{"compound": "monoclinic Co₂Se₃N", "space_group": "#12", "method": "ML-r2SCAN+rVV10", "reflectance (550 nm) [%]": 46.5}
{"compound": "Ba3Pd4Rh2In2", "space_group": "P-3m1", "method": "ML-DFT-r2SCAN", "reflectance (550 nm) [%]": 48.3}
{"compound": "BaInAu2P2", "space_group": "P-3m1", "method": "ML-DFT-r2SCAN", "reflectance (550 nm) [%]": 43.8}
{"compound": "hexagonal Ta₃InBi₅", "space_group": "#191", "method": "ML-r2SCAN+rVV10", "reflectance (550 nm) [%]": 50.5}
{"compound": "Ti4Au5Cu", "space_group": "Pbcm", "method": "ML-DFT-r2SCAN", "reflectance (550 nm) [%]": 51.5}
{"compound": "Lu7V2Te2", "space_group": "Imm2", "method": "ML-DFT-r2SCAN", "reflectance (550 nm) [%]": 46.5}
{"compound": "monoclinic Ba₂AuGe", "space_group": "#11", "method": "ML-DFT-r2SCAN", "reflectance (550 nm) [%]": 40.0}
{"compound": "orthorhombic MoPdIr₂", "space_group": "#59", "method": "ML-DFT-r2SCAN", "reflectance (550 nm) [%]": 64.9}
{"compound": "YPt2GeCo", "space_group": "P4/nmm", "method": "ML-DFT-r2SCAN", "reflectance (550 nm) [%]": 51.0}
{"compound": "orthorhombic BaMgTi", "space_group": "#62", "method": "ML-DFT-r2SCAN", "reflectance (550 nm) [%]": 55.1}
{"compound": "triclinic HoZr₂Ta₃B₂C₃", "space_group": "#1", "method": "ML-DFT-r2SCAN", "reflectance (550 nm) [%]": 45.2}
{"compound": "tetragonal SrAu₂GaSi", "space_group": "#129", "method": "ML-DFT-r2SCAN", "reflectance (550 nm) [%]": 59.3}
{"compound": "orthorhombic Sr₂Ir₂ZnGa", "space_group": "#72", "method": "ML-DFT-r2SCAN", "reflectance (550 nm) [%]": 56.8}
{"compound": "Sr2Ir2AlSi", "space_group": "P4mm", "method": "ML-DFT-r2SCAN", "reflectance (550 nm) [%]": 44.1}
{"compound": "Nb9V3FePt3C16", "space_group": "P-1", "method": "ML-DFT-r2SCAN", "reflectance (550 nm) [%]": 49.9}
{"compound": "trigonal LiTi₂Ir₃", "space_group": "#164", "method": "ML-DFT-r2SCAN", "reflectance (550 nm) [%]": 52.7}
{"compound": "tetragonal V₂Si₂NiMoPd", "space_group": "#89", "method": "ML-DFT-r2SCAN", "reflectance (550 nm) [%]": 54.9}
{"compound": "Cr3Os7C2", "space_group": "P-6m2", "method": "ML-DFT-r2SCAN", "reflectance (550 nm) [%]": 58.5}
{"compound": "hexagonal LaCuAl₉", "space_group": "#194", "method": "ML-DFT-r2SCAN", "reflectance (550 nm) [%]": 74.8}
{"compound": "orthorhombic Y₁₂SiAg₄GeS₆", "space_group": "#63", "method": "ML-DFT-r2SCAN", "reflectance (550 nm) [%]": 39.7}
{"compound": "Ca2IrNi3As4", "space_group": "P-4m2", "method": "ML-DFT-r2SCAN", "reflectance (550 nm) [%]": 47.5}
{"compound": "Ni3In2Al2", "space_group": "I4/mmm", "method": "ML-DFT-r2SCAN", "reflectance (550 nm) [%]": 50.8}
{"compound": "trigonal SnNbTe₄", "space_group": "#149", "method": "ML-r2SCAN+rVV10", "reflectance (550 nm) [%]": 38.4}
{"compound": "RuWNiCr", "space_group": "F-43m", "method": "ML-DFT-r2SCAN", "reflectance (550 nm) [%]": 61.9}
{"compound": "monoclinic La₂Mg₈Si", "space_group": "#14", "method": "ML-DFT-r2SCAN", "reflectance (550 nm) [%]": 65.5}
{"compound": "ScHf4FC2", "space_group": "P-6m2", "method": "ML-DFT-r2SCAN", "reflectance (550 nm) [%]": 42.2}
{"compound": "cubic ZrCo₄Al", "space_group": "#216", "method": "ML-DFT-r2SCAN", "reflectance (550 nm) [%]": 56.8}
{"compound": "orthorhombic La₂ZnGa₃Al₄", "space_group": "#71", "method": "ML-DFT-r2SCAN", "reflectance (550 nm) [%]": 60.0}
{"compound": "rhombohedral Sc₈Ge₃YbTe₄", "space_group": "#166", "method": "ML-DFT-r2SCAN", "reflectance (550 nm) [%]": 41.5}
{"compound": "SrCu5Ag2", "space_group": "Immm", "method": "ML-DFT-r2SCAN", "reflectance (550 nm) [%]": 68.8}
{"compound": "IrInSn", "space_group": "F-43m", "method": "ML-DFT-r2SCAN", "reflectance (550 nm) [%]": 43.1}
{"compound": "rhombohedral Cs₃Ca₄Sn₉Rh₂", "space_group": "#160", "method": "ML-DFT-r2SCAN", "reflectance (550 nm) [%]": 44.1}